# Surrogate-model predictions for known or invented materials

Formula	Functional	Remark	Mean cation coordination number
a-Sr₀.₆₃Si₀.₃₇OxNy (N/(N+O) = 0.46)	ML-r2SCAN+rVV10	a learned potential made the glass	5.3
a-Si₀.₇₆K₀.₁₄Zn₀.₁O₁.₆₉	ML-r2SCAN+rVV10	a learned potential made the glass	4.4
amorphous Si48Co39Lu13 oxide	ML-r2SCAN+rVV10	a learned potential made the glass	4.5
amorphous Hf77Mg12Si11 oxide	ML-r2SCAN+rVV10	a learned potential made the glass	6.0